Every entry in this file is a machine-learned estimate of what the listed functional would return, not a calculated or measured result. Some random noise has been added.

Applied to a pair made of Li in an interstitial position and Br at a substitutional site in diamond-cubic Ge (Fd3̄m), estimated HSE06 hybrid DFT gives the binding energy (positive if they attract) (between neutral defects) as about 1.42 eV.
Turning to Be on Si's site next to interstitial Cl in HfSiO4 (I41/amd), the estimated HSE06 hybrid DFT pairing energy (isolated defects minus complex) for neutral defects amounts to 3.8 eV.
Applied to the Zn_Zr-Re_Zr complex in monoclinic zirconium oxide (P21/c), estimated HSE06 hybrid DFT gives the pair binding energy (energy cost of separating the pair) for neutral pair from neutral constituents as 1.9 eV.
With estimated r2SCAN meta-GGA, the segregation energy for a single Ni interstitial at the junction of Sb and Si (111) (remark: an idealized interface) is -0.3 eV.
Our estimated r2SCAN meta-GGA estimate of the minimum segregation energy (interface minus semiconductor interior, at the most favourable site) for interstitial S located at the Si (110)/Ta boundary (remark: an idealized interface) is -3.31 eV.
Result for the dopant-decorated vacancy Be2V in silicon-I after capturing an extra Ni atom between lattice sites (remark: all defects neutral), estimated HSE06 hybrid DFT level, incremental interstitial binding energy: 2.56 eV.
Entry for a pair made of a sulfur substitutional on oxygen and the cobalt interstitial in cuprite (Cu$_{2}$O): estimated HSE06 hybrid DFT complex binding energy (positive means attraction) for neutral defects = about 0.07 eV.
